Machine-learning estimates, not calculations

compound	symmetry	system	method	result
hexagonal lanthanum oxide	-	B_La–B_La pair	ML-HSE06	binding energy (positive if they attract) (between neutral defects) 0.51 eV
alpha-alumina	R-3c, no. 167	Mg_Al–Fe_Al pair	ML-predicted HSE06	binding energy (positive if they attract) (Fermi level at mid-gap) 0.11 eV
wurtzite GaN	P63mc	Cd on Ga's site next to interstitial Na	ML-predicted HSE06	binding energy (positive if they attract) (between neutral defects) 3.36 eV
2H-WS2	P63/mmc	Se on S's site next to interstitial C	ML-HSE06	binding energy (positive if they attract) (Se_S(0) + C_i(0) → Se_S–C_i(0)) 0.16 eV